Compound & Theory & Remark & Schottky barrier Φ$_n$ [eV] \\
\hline
Al(111)/single-layer PtS$_2$ junction & ML-r2SCAN+rVV10 with HSE06 band edges & this method failed a lab check & 0.97 \\
monolayer MoS2 on NbSe2 & ML-r2SCAN+rVV10 with HSE06 band edges & this method failed a lab check & 1.42 \\
Ir(110)/single-layer PbI$_2$ junction & ML-r2SCAN+rVV10 with HSE06 band edges & this method failed a lab check & 0.57 \\
NbS$_2$/single-layer GaSe junction & ML-r2SCAN+rVV10 with HSE06 band edges & this method failed a lab check & 2.46 \\
monolayer PtSe2 on Sn(100) & ML-r2SCAN+rVV10 with HSE06 band edges & this method failed a lab check & 0.71 \\
RhTe$_2$/single-layer MoSi$_2$N$_4$ junction & ML-r2SCAN+rVV10 with HSE06 band edges & this method failed a lab check & 1.43 \\
Pb(100)/single-layer MoSi$_2$N$_4$ junction & ML-r2SCAN+rVV10 with HSE06 band edges & this method failed a lab check & 0.20 \\
Ti(11$\bar{2}$0)/single-layer HfS$_2$ junction & ML-r2SCAN+rVV10 with HSE06 band edges & this method failed a lab check & 0.60 \\